Surrogate-model predictions for materials that may not exist (not calculations)

Cd5Te4Se (P1) | ML-r2SCAN+rVV10 and r2SCAN | intensity of the strongest IR band 239 km/mol
TlCa2VO6 (P21/c), Vac_{O}^0 | ML-DFT-PBEsol | net magnetic moment of the vacancy supercell relative to the pristine supercell 0.001 μB
PtCo5P2 (Immm) | ML-DFT-r2SCAN | reflectivity for light of wavelength 633 nm 57.2 %
KYZnBr6 (P-31c) | ML-r2SCAN+rVV10 shifted to the HSE06 gap | Δn(λ → ∞) 0.028
Zr8Fe21 (P-1) | ML-DFT-r2SCAN | ρ_0λ along the best axis 21.8 ×10⁻¹⁶ Ω m²
NbOBr3 (P-421m) | ML-r2SCAN+rVV10 | phonon contribution to the Helmholtz free energy (T = 600 K) -170 meV/atom
Sr2InN (Cmcm) | ML-DFT-r2SCAN | real relative permittivity (n² − k²) at 633 nm 4.5
Ce3Fe4Al2 (P-1) | ML-DFT-r2SCAN | DOS(E_F) 1.04 per eV per atom
Sr2Pt2Al (C2/c) | ML-DFT-r2SCAN | reflectivity for light of wavelength 650 nm 58.2 %
Sc3Pt2In3 (P-62m) | ML-DFT-r2SCAN | bare Drude plasma energy 4.24 eV
CsCeCu2Br8 (C2/m) | ML-r2SCAN+U shifted to the HSE06 gap | zero-frequency electronic refractive index 2.02
Pb3Ni2Zn3 (P-62m) | ML-DFT-r2SCAN | cohesive energy per atom 2.64 eV per atom
BaTiNi4As4 (P4/mmm) | ML-DFT-r2SCAN | worst-axis resistivity scaling figure of merit ρ_0 × λ 40.1 ×10⁻¹⁶ Ω m²
P4As4Cl8 (P42/n) | ML-r2SCAN+rVV10 | hole effective mass m_h* in the (001) plane 4.9 m0
YSc3Mg12 (P4/mmm) | ML-DFT-r2SCAN | second-order elastic constant C11 62 GPa
HoRu3B2 (P6/mmm) | ML-DFT-r2SCAN | imaginary part of the interband dielectric function at 1.5 eV 24.0